Approximate values: calculated results with some random noise added.

For the sodium interstitial defect at the interface formed by Si0.75Ge0.25 on the (001) face of silicon (0.84×10¹⁴ per cm²) (remark: the alloy is an ordered stand-in), the approximate r2SCAN meta-GGA segregation energy (from the interior of Si) is -0.20 eV.
Note that the approximate r2SCAN meta-GGA segregation energy (from the interior of GaAs) for the Mn-for-Al or Mn-for-Ga substitution at the heterointerface of AlAs on (001)-oriented GaAs (1.56×10¹⁴ per cm²) is about 0.0 eV.
The approximate r2SCAN meta-GGA result for the segregation energy (from the interior of Si) of Be substituting for Ge or Si at the Si/Si0.75Ge0.25(001) interface (0.83×10¹⁴ per cm²) (remark: the alloy is an ordered stand-in) is -0.28 eV.
The entry for Ge on (001)-oriented Si0.25Ge0.75 with Tl occupying Ge or Si lattice sites at the interface (1.59×10¹⁴ per cm²) (remark: the alloy is an ordered stand-in) records the approximate r2SCAN meta-GGA segregation energy (from the interior of Ge) as about 0.0 eV.
The entry for the lithium interstitial defect at the interface formed by Si0.5Ge0.5 on the (110) face of silicon (1.19×10¹⁴ per cm²) (remark: the alloy is an ordered stand-in) records the approximate HSE06 hybrid DFT segregation energy (from the interior of Si) as -0.1 eV.
Property: segregation energy (from the interior of In0.5Al0.5P); system: Si substituting for Al, Ga or In at the In0.5Al0.5P/In0.5Ga0.5P(001) interface (1.55×10¹⁴ per cm²); approximate r2SCAN meta-GGA value: -0.18 eV.
